Wherever a method is named below, the value is a machine-learned estimate of what it would give, not a calculation or measurement. Some random noise has been added.

For reference, the estimated HSE06 binding energy (cost of moving the two defects far apart, all species neutral) for one Si atom in place of a host F atom and the Si-on-F substitution on neighbouring sites in CaF2 is 0.52 eV.
Modelling ZrO2(001) (tetragonal zirconia structure) covered first with 2.1e14 Cl atoms per square centimetre and then with Y(0001) (remark: this method failed a lab check: a work of adhesion's change between two substrates) with estimated r2SCAN+rVV10, one finds that the relaxed work of separation (impurity left on the energetically preferred surface) is 2.07 J/m².
Q: What is the estimated HSE06 binding energy for an extra F atom between lattice sites next to an extra Mo atom between lattice sites in germanium (remark: all defects neutral)? A: about 1.0 eV.
Evaluating the relaxed separation work (lower of the values for leaving the impurity on the film or on the substrate) for Ag(001) in contact with Sr-ended SrHfO3(010) (orthorhombic perovskite structure) across an interface containing 7.5 Si atoms per square nanometre (remark: this method failed a lab check: a work of adhesion's change between two substrates) with estimated r2SCAN+rVV10 gives 1.3 J/m².
When a single Be2TeV defect in Ge (remark: all defects neutral) is treated with estimated HSE06, the total binding energy is 4.0 eV.
Entry for a substitutional Sn atom and Ru occupying one Ge site side by side in Ge (Fd-3m): estimated HSE06 pair dissociation energy (energy needed to split the neutral pair into isolated neutral defects) = 0.2 eV.
As for substitutional Ba on the Ge site adjacent to an interstitial C atom in germanium, the association energy (energy released on pairing, with all species neutral) with estimated HSE06 comes out at 1.42 eV.
We consider an overlayer of In(101) on orthorhombic perovskite-type LaGaO3(120) with F at 13.5 atoms per nm² at the buried interface (remark: this method failed a lab check: a work of adhesion's change between two substrates), for which the estimated r2SCAN+rVV10 relaxed work of separation (impurity left on the energetically preferred surface) is 1.4 J/m².
